Surrogate-model predictions

- P63/mmc Tb(10-10) on P63/mmc Ti2GaN(0001): estimated r2SCAN+rVV10 work of interfacial separation 2.93 J/m^2
- pyrite CuS2(110)/columbite-type CaNb2O6(100): estimated r2SCAN+rVV10 (remark: this method failed a lab check: work of separation) work of interfacial separation 0.56 J/m^2
- cubic Xe(110)/hexagonal WS2(0001): estimated r2SCAN+rVV10 work of interfacial separation 0.12 J/m^2
- Pm-3m MgPd(100) on Fm-3m CoSi2(111): estimated r2SCAN+rVV10 work of interfacial separation 3.43 J/m^2
- TaN(10-10) (P-6m2)/hexagonal Y5Ge3(0001): estimated r2SCAN+rVV10 work of interfacial separation 1.93 J/m^2
- cubic LaMg2(100)/cubic Pd3Sn(100): estimated r2SCAN+rVV10 work of interfacial separation 3.37 J/m^2
- B2 LiTl(110)/hexagonal Na3P(0001): estimated r2SCAN+rVV10 (remark: this method failed a lab check: work of separation) work of interfacial separation 0.58 J/m^2
- I4/mmm Bi2O2Se(103) on P-4m2 AlInAs2(112) [zincblende (110)]: estimated r2SCAN+rVV10 work of interfacial separation 1.18 J/m^2
- orthorhombic Ru5Si3(010)/cubic HfC(100): estimated r2SCAN+rVV10 work of interfacial separation 3.01 J/m^2
- cubic TiN(100)/H-phase Ti2AlN(0001): estimated r2SCAN+rVV10 work of interfacial separation 3.18 J/m^2
- fcc Cu(100)/CrVO4-type InVO4(011): estimated r2SCAN+rVV10 (remark: this method failed a lab check: work of separation) work of interfacial separation 1.28 J/m^2
- tetragonal BaMoO4(112)/cubic Cu3NbS4(100): estimated r2SCAN+rVV10 work of interfacial separation 0.68 J/m^2
- face-centered cubic Al(100)/cubic K2Se(110): estimated r2SCAN+rVV10 (remark: this method failed a lab check: work of separation) work of interfacial separation 0.56 J/m^2
- P4/mmm Ba2Nb5O9(001) on Pm-3m FeRh(110): estimated r2SCAN+rVV10 work of interfacial separation 2.03 J/m^2
- P63/mmc Co(10-10) on Fm-3m NiSi2(110): estimated r2SCAN+rVV10 work of interfacial separation 3.59 J/m^2
- cubic Lu2Ti2O7(100)/tetragonal BaSe3(001): estimated r2SCAN+rVV10 work of interfacial separation 0.8 J/m^2
- cubic YPt3(100)/hexagonal NiSb(0001): estimated r2SCAN+rVV10 work of interfacial separation 3.53 J/m^2
- hexagonal NbSe2(0001)/cubic SrSe(100): estimated r2SCAN+rVV10 (remark: this method failed a lab check: work of separation) work of interfacial separation 0.45 J/m^2
- Re(0001) on TiN(001) (rock salt structure): estimated r2SCAN+rVV10 (remark: this method has passed no lab check, and failed one on pairs that react) work of separation (WoS) 2.41 J/m^2
- trigonal Ta2C(0001)/γ-Ni(111): estimated r2SCAN+rVV10 work of interfacial separation 5.42 J/m^2
- cubic BaZrO3(110)/monoclinic Cu2SiS3(010): estimated r2SCAN+rVV10 work of interfacial separation 1.41 J/m^2
- tetragonal Ti5Se4(110)/α-SrBr2(100): estimated r2SCAN+rVV10 (remark: this method failed a lab check: work of separation) work of interfacial separation 0.54 J/m^2
- Pm-3m Ba3SnO(100) on R-3m CaCN2(01-12): estimated r2SCAN+rVV10 (remark: this method failed a lab check: work of separation) work of interfacial separation 0.9 J/m^2
- NiAl(110) on rock salt-structured ZrN(001): estimated r2SCAN+rVV10 (remark: this method has passed no lab check, and failed one on pairs that react) work of separation (WoS) 2.36 J/m^2